Rough figures, taken from calculations and perturbed at random

We ran approximate HSE06 on the Ca$_\text{Ga}$-Mg$_\text{Ga}$ complex in monoclinic gallium oxide and found that its (-2/-1) CTL below the CBM is 3.23 eV. We ran approximate HSE06 on a vacancy of O next to a vacancy of O in θ-Al2O3 (space group C2/m) and found that its E$_{bind}$ (positive means attraction) for (V$_\text{O}$–V$_\text{O}$) (q = 0) formed from V$_\text{O}$ (q = 0) + V$_\text{O}$ (q = 0) is 0.67 eV. When C on Ga's site next to a vacancy of Ga in wurtzite GaN (space group P63mc) is calculated with approximate HSE06, the (+1/+2) CTL above the VBM is 0.44 eV. We ran approximate HSE06 on the Sr$_\text{Hf}$-Sr$_\text{Hf}$ complex in polar orthorhombic hafnium oxide (space group Pca2$_{1}$) and found that its E$_{bind}$ (positive means attraction) for (Sr$_\text{Hf}$–Sr$_\text{Hf}$) (q = -1) formed from Sr$_\text{Hf}$ (q = -1) + Sr$_\text{Hf}$ (q = 0) is 0.08 eV. We ran approximate HSE06 on the Te$_\text{Si}$-Zn$_\text{Si}$ complex in silicon (Si) and found that its E$_{bind}$ (positive means attraction) for neutral pair from neutral constituents is 3.25 eV. We ran approximate HSE06 on the Mg$_\text{Zr}$-Y$_\text{Zr}$ complex in monoclinic zirconia (space group P2$_{1}$/c) (remark: the host may rearrange around Mg_Zr–Y_Zr(+2); the host may rearrange around Mg_Zr–Y_Zr(+1)) and found that its (+1/+2) CTL above the VBM is -0.37 eV. We ran approximate HSE06 on the Al$_\text{Si}$-V$_\text{Si}$ complex in 4H-silicon carbide (remark: Al_Si–v_Si can rearrange into a lower defect; v_Si can rearrange into a lower defect) and found that its E$_{bind}$ (positive means attraction) for (Al$_\text{Si}$–V$_\text{Si}$) (q = -2) formed from Al$_\text{Si}$ (q = -1) + V$_\text{Si}$ (q = -1) is -0.62 eV. When the Hf$_\text{Si}$-Mg$_\text{Si}$ complex in quartz (silica) (space group P3$_{2}$21) is calculated with approximate HSE06 (remark: the host may rearrange around Hf_Si–Mg_Si(0); the host may rearrange around Mg_Si(0)), the E$_{bind}$ (positive means attraction) for neutral pair from neutral constituents is 1.49 eV. When Ga on Hf's site next to Sc on Hf's site in HfZrO4 (space group Pc) (an ordered alloy) is calculated with approximate HSE06 (remark: the host may rearrange around Ga_Hf–Sc_Hf(+1); a lower state of Ga_Hf–Sc_Hf(+1) may be missing; the host may rearrange around Ga_Hf(+1)), the E$_{bind}$ (positive means attraction) for (Ga$_\text{Hf}$–Sc$_\text{Hf}$) (q = +1) formed from Ga$_\text{Hf}$ (q = +1) + Sc$_\text{Hf}$ (q = 0) is 0.59 eV. We ran approximate HSE06 on the N$_\text{O}$-F$_\text{i}$ complex in bixbyite indium oxide (space group Ia-3) (remark: N_O–F_i(+4) can rearrange into a lower defect; N_O–F_i(+4) may not be converged; N_O–F_i can rearrange into a lower defect; N_O(+5) may not be converged; F_i(+1) can rearrange into a lower defect; F_i can rearrange into a lower defect) and found that its E$_{bind}$ (positive means attraction) for Fermi level at the host's own trapped hole's level is 0.7 eV. We ran approximate r²SCAN on Sn migration by the vacancy mechanism in Ag (space group Fm-3m) (fcc, on Ag's site, paired with a vacancy of Ag) and found that its barrier to long-range migration in three dimensions is 0.79 eV. When the V$_\text{Si}$-O$_\text{i}$ complex in β-silicon nitride is calculated with approximate HSE06 (remark: v_Si–O_i(+2) can rearrange into a lower defect; v_Si–O_i can rearrange into a lower defect; v_Si can rearrange into a lower defect), the E$_{bind}$ (positive means attraction) for (V$_\text{Si}$–O$_\text{i}$) (q = +2) formed from V$_\text{Si}$ (q = 0) + O$_\text{i}$ (q = +1) + h⁺ is 4.41 eV. We ran approximate HSE06 on the C$_\text{N}$-V$_\text{N}$ complex in zinc-blende boron nitride (remark: C_N–v_N can rearrange into a lower defect) and found that its acceptor ionization energy (-1/0) is 5.06 eV. When interstitial O next to interstitial O in InGaZnO4 (space group P2/m) (an ordered alloy) is calculated with approximate HSE06, the E$_{bind}$ (positive means attraction) for neutral pair from neutral constituents is 0.08 eV. We ran approximate HSE06 on the B$_\text{Si}$-Ti$_\text{Hf}$ complex in zircon-type hafnium silicate and found that its E$_{bind}$ (positive means attraction) for (B$_\text{Si}$–Ti$_\text{Hf}$) (q = -2) formed from B$_\text{Si}$ (q = -1) + Ti$_\text{Hf}$ (q = -1) is -0.33 eV. When Ge on C's site next to N on C's site in C (space group Fd-3m) is calculated with approximate HSE06, the E$_{bind}$ (positive means attraction) for Fermi level at the valence band maximum is 1.39 eV. We ran approximate HSE06 on the B$_\text{Si}$-V$_\text{Ge}$ complex in zinc-blende Si$_{0.5}$Ge$_{0.5}$ (alloy with ordered site occupancy) (remark: B_Si–v_Ge(-2) can rearrange into a lower defect; B_Si(-1) can rearrange into a lower defect; v_Ge(-1) can rearrange into a lower defect) and found that its E$_{bind}$ (positive means attraction) for (B$_\text{Si}$–V$_\text{Ge}$) (q = -2) formed from B$_\text{Si}$ (q = -1) + V$_\text{Ge}$ (q = -1) is -0.68 eV. When Na on Zn's site next to S on O's site in wurtzite ZnO (space group P63mc) is calculated with approximate HSE06 (remark: a level of Na_Zn may be missing), the E$_{bind}$ (positive means attraction) for Fermi level in the middle of the gap is -0.06 eV.